Estimates, from a fitted model

The ML-estimated formation energy shown by ThAs5 is -0.52 eV/atom.

The ML-estimated volume per atom shown by U3Y2Ge3Se2S4 is 21.9 Å³.